{"formula": "Sc₄MgS₇", "sg": "No. 164", "xc": "ML-r²SCAN+rVV10", "m_e*[001] [m₀]": 1.92}
{"formula": "NiBF₅", "sg": "No. 62", "xc": "ML-r²SCAN+U", "energetic preference for ferromagnetism over the lowest-lying alternative ordering [meV per magnetic atom]": -4}